Estimated by a model fitted to DFT

Formula & Theory & Remark & Work per unit area to separate the interface into two free surfaces [J/m2] \\
\hline
Pnma AlO2H(100) on Fm-3m GeTe(110) & estimated r2SCAN+rVV10 & - & 0.4 \\
PtSi(100) grown on CuAu(110) & estimated r2SCAN+rVV10 & - & 2.7 \\
YZn(100) grown on BaAgSb(0001) & estimated r2SCAN+rVV10 & this method failed a lab check: work of separation & 0.6 \\